Neural-network predictions for known or invented materials:

Within ML-r²SCAN+U, Cr2WO6 [P42/mnm] (at 300 K) is found to have a kL (no isotope scattering) of 26 W/(m K).
Within ML-r²SCAN+rVV10 with HSE06 band edges, a cadmium-site vacancy (V(Cd)) in Sn2ZnCdAs4 [I-4] (in the growth environment that most promotes this defect) (remark: further charges may be stable) is found to have a formation energy with the Fermi level at midgap of 1.7 eV.
Within ML-r²SCAN+rVV10, Bi13Mg4Rb6 [Im-3] is found to have a bulk modulus K of 22 GPa.
A neutral magnesium-site vacancy (V(Mg)) in Ag3MgPa2 [Imm2] (at the Mg-rich extreme) was studied in ML-DFT-r2SCAN, where its E_f equals 1.6 eV.
Within ML-DFT-HSE06, GaBiYSbO7 [Ima2] is found to have a predicted energy gap of 4.3 eV.
amorphous Ta37La26Hf19Te18 oxide was studied in ML-r²SCAN with HSE06's shift (remark: a learned potential made the glass; this method failed a lab check), where its predicted optical band gap Eg from the Tauc plot equals 4.4 eV.
Within an ML model of an optimally tuned hybrid with spin-orbit coupling, double perovskite LuCa2SbO6 is found to have a predicted energy gap of 6.7 eV.
V5Ba5O14 [C2/m] was studied in ML-r²SCAN+U, where its formation enthalpy equals -2.9 eV atom⁻¹.